Estimates, from a fitted model

For each compound: ML-estimated thermal conductivity [W/(cm K)]; ML-estimated incompressibility [gigapascals]; ML-estimated formation enthalpy [eV atom⁻¹]
Zr0.88Y0.12O1.926 is 0.0253 181 -3.8
Na3Fe2Sb4 is 0.0213 30.1 -0.27
Cs2RbScF6 is 0.0091 30.7 -3.6
Mg0.95Zn0.05O is 0.174 163 -3.1
BaFPbBiS3 (space group P4/nmm, No. 129) is 0.0072 40.4 -1.5
Tl3AsO3 is 0.0077 25.5 -1.0
Tb3CrSbP3 is 0.0231 84 -1.2
Cu9BiS5 is 0.0059 75 -0.23
EuBr2 is 0.0102 28.8 -2.4
FeClS is 0.0495 29.7 -0.8
Ge3Pd2 (space group P-4c2, No. 116) is 0.250 120 -0.37
Cd2Ge is 0.121 59 0.01
Tl2Se3 is 0.0054 22.2 -0.23
AuF is 0.0204 28.6 -0.55
Zr3Fe3Sb4 is 0.0426 109 -0.55
Ag2EuSnS4 is 0.0065 42.2 -0.9
Na4MgAsP is 0.0181 28.5 -0.59
K3H2Cl5 is 0.0145 16.4 -1.7
Cs3Bi2I6Br3 is 0.00201 12.3 -1.1
SbF5 is 0.0257 14.2 -2.3
Mg2Ge0.66Si0.34 is 0.0386 54 -0.33
B0.15Al0.85N is 0.101 213 -1.5
Cu3BiTe4 is 0.091 43.1 -0.15
Cs5Ti2BrCl12 is 0.00478 13.1 -2.1
TeS5 is 0.0138 12.2 -0.01
GdTe2Na is 0.0142 30.4 -1.5
Si0.06Ge0.94 is 0.153 76 -0.03
GaSiTe3 (space group R-3, No. 148) is 0.0106 33.5 -0.30
Sr3BiP (space group Pmmn) is 0.0110 36.9 -1.1
BaNa2O2 is 0.0349 58 -2.1
NdPdSb is 0.0162 86 -1.2
Sr0.95Ca0.05La6OsI12 is 0.0051 19.1 -1.6